Estimated by a model fitted to DFT

When Pm-3m YAg(111) on Fm-3m PtSn2(110) is calculated with surrogate r2SCAN+rVV10, the ideal work of separation is 2.17 J m⁻². When SrGd2O4(001) covered by WSi2(001) is calculated with surrogate r2SCAN+rVV10 (remark: this method failed a lab check: work of separation), the ideal work of separation is 1.68 J m⁻². When MnPt(001) covered by Li(100) is calculated with surrogate r2SCAN+rVV10, the ideal work of separation is 2.79 J m⁻². We ran surrogate r2SCAN+rVV10 on Ru(0001) covered by NiSb(10-10) and found that its ideal work of separation is 2.44 J m⁻². We ran surrogate r2SCAN+rVV10 on P-6m2 MoP(10-11) on P6/mmm HfB2(10-11) and found that its ideal work of separation is 4.98 J m⁻². We ran surrogate r2SCAN+rVV10 on Sr2ZnN2(110) covered by SrZn2As2(10-11) and found that its ideal work of separation is 0.85 J m⁻². We ran surrogate r2SCAN+rVV10 on Cu(100) covered by TaIr3(111) and found that its ideal work of separation is 4.03 J m⁻². We ran surrogate r2SCAN+rVV10 on Cr(110) on Ti-ended Ti2SC(0001) (211 MAX structure) (remark: this method has passed no lab check, and failed one on pairs that react) and found that its ideal work of separation is 4.15 J m⁻². When Er2O2Se(0001) covered by In(110) is calculated with surrogate r2SCAN+rVV10 (remark: this method failed a lab check: work of separation), the ideal work of separation is 0.68 J m⁻². When CaZrO3(001) covered by PdTe(10-10) is calculated with surrogate r2SCAN+rVV10 (remark: this method failed a lab check: work of separation), the ideal work of separation is 0.59 J m⁻². We ran surrogate r2SCAN+rVV10 on Pm-3m K3OI(100) on P2/c MgWO4(110) and found that its ideal work of separation is 1.18 J m⁻². When LaGa2(0001) covered by Ti5Al2C3(0001) is calculated with surrogate r2SCAN+rVV10, the ideal work of separation is 3.57 J m⁻². We ran surrogate r2SCAN+rVV10 on W5Si3(110) covered by Pt2Si(112) and found that its ideal work of separation is 3.67 J m⁻². We ran surrogate r2SCAN+rVV10 on P-6m2 MoP(10-11) on I4/mmm Na2HgO2(001) (remark: this method failed a lab check: work of separation) and found that its ideal work of separation is 1.42 J m⁻². We ran surrogate r2SCAN+rVV10 on Pnma Cr3C2(001) on P63/mmc Er(10-10) and found that its ideal work of separation is 3.65 J m⁻². When Pm-3m MgPd(100) on Fm-3m Cs2PbCl6(110) is calculated with surrogate r2SCAN+rVV10 (remark: this method failed a lab check: work of separation), the ideal work of separation is 2.03 J m⁻². We ran surrogate r2SCAN+rVV10 on Cu(111) covered by Gd2BiO2(001) and found that its ideal work of separation is 2.43 J m⁻². We ran surrogate r2SCAN+rVV10 on ZnAl2O4(110) covered by BiFeO3(11-20) and found that its ideal work of separation is 3.18 J m⁻². When Tl2PtCl6(100) covered by MgPd(100) is calculated with surrogate r2SCAN+rVV10 (remark: this method failed a lab check: work of separation), the ideal work of separation is 1.48 J m⁻². When P4/mmm NbRu(101) on P63/mmc Ti3Al(10-10) is calculated with surrogate r2SCAN+rVV10, the ideal work of separation is 4.36 J m⁻². We ran surrogate r2SCAN+rVV10 on Rb2O(111) covered by CuInSe2(110) and found that its ideal work of separation is 0.44 J m⁻². When F-43m SiC(100) on P3m1 CuScS2(11-20) is calculated with surrogate r2SCAN+rVV10, the ideal work of separation is 2.8 J m⁻². When VRh3(110) covered by CoPt(001) is calculated with surrogate r2SCAN+rVV10, the ideal work of separation is 5.13 J m⁻². When C2/m TaSb2(001) on I4/m Ti5Se4(110) is calculated with surrogate r2SCAN+rVV10, the ideal work of separation is 1.75 J m⁻². When P-3m1 Sc2C(0001) on Fm-3m Co(111) is calculated with surrogate r2SCAN+rVV10, the ideal work of separation is 3.58 J m⁻². We ran surrogate r2SCAN+rVV10 on Cd(0001) on Al2SiO5(001) (andalusite structure) (remark: this method failed a lab check: a work of adhesion's change between two substrates) and found that its ideal work of separation is 0.52 J m⁻². We ran surrogate r2SCAN+rVV10 on RbLaS2(10-14) covered by HoTl(110) (remark: this method failed a lab check: work of separation) and found that its ideal work of separation is 0.82 J m⁻². We ran surrogate r2SCAN+rVV10 on ilmenite-type CaSnO3(01-12) covered by LiTl(110) (remark: this method failed a lab check: work of separation) and found that its ideal work of separation is 1.15 J m⁻². When CuCrO2(1-102) covered by PbZrO3(001) is calculated with surrogate r2SCAN+rVV10, the ideal work of separation is 1.8 J m⁻². We ran surrogate r2SCAN+rVV10 on Nb4AlC3(0001) covered by Tm(0001) and found that its ideal work of separation is 3.48 J m⁻². When Ti5Al2C3(0001) covered by PtTe(0001) is calculated with surrogate r2SCAN+rVV10, the ideal work of separation is 2.71 J m⁻². We ran surrogate r2SCAN+rVV10 on Cs2P3(001) covered by NbAs2(20-1) (remark: this method failed a lab check: work of separation) and found that its ideal work of separation is 0.46 J m⁻².